# ML estimates (not calculations)

Within ML-r²SCAN, Sr₅Nb₄Ag in P4/mmm is found to have a modulus of rigidity of 16 GPa.

NbRhZn in P6̄2m was studied in ML-r²SCAN, where its incompressibility equals 195 GPa.

Within ML-HSE06+D3, MnO₃Br in Cmc2₁ is found to have a predicted E_g of 1.8 eV.

Within ML-r2SCAN+rVV10, glassy HfZnSiPOx (Hf:Zn:Si:P = 35:35:15:15) (remark: a learned potential made the glass) is found to have a ρ of 6.0 g/cm³.

Within ML-r²SCAN, HfMn₃Rh₃Sn₄ in P6̄m2 is found to have a predicted E_g of 0.0 eV.

Hf₃ScGa₃BiRu₈ in C2 was studied in ML-r²SCAN, where its incompressibility equals 206 GPa.

Within an ML model of a dielectric-dependent hybrid + SOC, KTa0.75Nb0.25O3/K0.5Ag0.5Ta0.25Nb0.75O3 on KTaO3(001) (remark: this method failed a lab check) is found to have a VBO (KTa₀.₇₅Nb₀.₂₅O₃ relative to K₀.₅Ag₀.₅Ta₀.₂₅Nb₀.₇₅O₃) of -0.4 eV.

CaY₃Mg₄ in P4/mmm was studied in ML-r2SCAN+rVV10, where its modulus of rigidity equals 25 GPa.